Estimates, from a fitted model

ML-estimated bandgap [eV]:
CuGa0.99Sn0.01S2, 2.42
Na3Ti2CrP2O12, 2.34
NaLaTiW2O10, 3.44
ScNb0.7Ta0.3Pb2O6, 3.39
Mn2Si3O8, 5.26
Ag0.65Bi0.45I1.6Cl0.4, 1.69
Na2In2SnO6, 3.41
MgAu2SiS4, 2.81
SrHgGeS4, 3.01
CuSiAsSe, 1.74
Ba7Al2In6O19, 3.23
Pd0.08S2Pt0.92, 0.83
Zr3Zn2Sn3Te14, 0.45
Y3AlN4, 2.37
B0.98Zn0.02, 1.62
Hg0.8Mg0.2S, 1.30
KErGeO4, 5.26
TlInTe1.99S0.05, 0.76
Si0.26Sn0.74, 0.43
Hf1.3Ti0.7O4, 3.60
ZnH2I4, 4.43
Sr2SnTe2S2, 1.30
Ti4GaS8, 0.38
Rb2ZnGe3S8, 3.23
Ga0.94In0.06Sb, 0.65
Sn0.79Ge0.21O, 1.56
CuIr2O4, 0.74
Nd6CoGe4S16, 1.69
Ba3NaSn2O6, 2.85
SrTa0.22Sb1.78O6, 3.87
Ag4.51Fe0.49TeO6, 1.50
Cs9Mn2Sb4Cl25, 2.79